About these data: all values are estimated by a machine-learned model of the named method and are neither calculated nor measured. Some random noise has been added.

Question: For an interface holding N at an areal density of 11.3 nm^-2 between Cu(001) and valentinite-type Sb2O3(100) (remark: this method failed a lab check: a work of adhesion's change between two substrates), what is the relaxed film-substrate work of separation in estimated r2SCAN+rVV10? Answer: 0.40 J/m².
Method: estimated r2SCAN; property: segregation energy (dopant energy at the best interface site minus that inside the semiconductor); structure: one S atom in place of a host Ge atom sitting between the Hf5Si3 film and the Ge(100) surface (remark: an idealized interface); value: -3.6 eV.
Estimated r2SCAN predicts the segregation energy (minimum dopant energy over interface sites minus its energy within the semiconductor) for a single Sb atom replacing Si located at the Si(111)/TiGe2 (C54) boundary (remark: an idealized interface) to be -1.06 eV.
Entry for the P-on-Si substitution sitting between the Cu film and the Si(110) surface (remark: an idealized interface): estimated r2SCAN best-site segregation energy = -0.9 eV.
Question: For the LaGa2 (relaxed from COD 8101139)/Si(110) interface with Mo at an interstitial site (remark: an idealized interface), what is the interfacial segregation energy in estimated r2SCAN? Answer: about -1.7 eV.
Within estimated HSE06, the neutral-pair binding energy for a single S adatom and Si substituting for S in adjacent positions in the ML MoS2 lattice comes to about 2.3 eV.
Going by estimated r2SCAN, the relaxed interfacial work of separation for an overlayer of Sr(001) on litharge-type SnO(001) with a sheet density of 1.4e15 Cr atoms per cm² at the buried interface (remark: not checked against measurements) should be 0.76 J/m².
As for the In(101)/fluorite-type BaF2(111) boundary decorated with an amount of S equivalent to 3/4 ML (remark: not checked against measurements), the relaxed film-substrate work of separation with estimated r2SCAN comes out at 0.2 J/m².
Using estimated r2SCAN, we find that the segregation energy (energy change on moving the dopant from inside the semiconductor to its most stable interface site) for an interface between WN (WC type) and Si(110) containing one Ni atom in an interstitial position (remark: an idealized interface) is -0.7 eV.
What does estimated r2SCAN give for the interface segregation energy of Al on a host lattice site at the boundary between Si(100) and a film of Ca5Ge3 (remark: an idealized interface)? about -0.81 eV.
In the estimated HSE06 description of a Zr substitutional paired with an interstitial N atom in Si-I, the binding energy (positive if they attract) (between neutral defects) is about 2.2 eV.
Estimated r2SCAN+rVV10 predicts the work of separation (relaxed separated slabs minus the joined interface, per unit area, with the impurity on its preferred side) for an overlayer of Pt(111) on rutile-type SnO2(101) with 2.8e14 atoms/cm² of B at the buried interface (remark: this method failed a lab check: a work of adhesion's change between two substrates) to be 1.67 J/m².
Method: estimated HSE06; property: pairing energy for neutral pair from neutral constituents (> 0 is attractive); structure: In on Zn's site next to Nb on Zn's site in wurtzite ZnO (P63mc); value: 0.03 eV.
